ML estimates for possibly hypothetical materials (not first-principles results).

We ran ML-r²SCAN on the Ti host with S solute at T = 550 K and found that its free energy of solute segregation to grain boundaries is -0.50 eV.
We ran ML-r²SCAN on the Co host with Rh solute at T = 850 K and found that its free energy of solute segregation to grain boundaries is -0.22 eV.
When the Cu host with Cr solute at T = 550 K is calculated with ML-r²SCAN, the free energy of solute segregation to grain boundaries is -0.31 eV.
When Zr-doped hcp-Co at 600 K is calculated with ML-r²SCAN, the free energy of solute segregation to grain boundaries is -0.90 eV.
We ran ML-r²SCAN on P in Cu at 750 K and found that its free energy of solute segregation to grain boundaries is -0.84 eV.
When Hf in Al at 900 K is calculated with ML-r²SCAN, the free energy of solute segregation to grain boundaries is -0.32 eV.
We ran ML-r²SCAN on the Rh host with Sn solute at T = 600 K and found that its free energy of solute segregation to grain boundaries is -0.54 eV.
When the Co host with Ti solute at T = 550 K is calculated with ML-r²SCAN, the free energy of solute segregation to grain boundaries is -0.37 eV.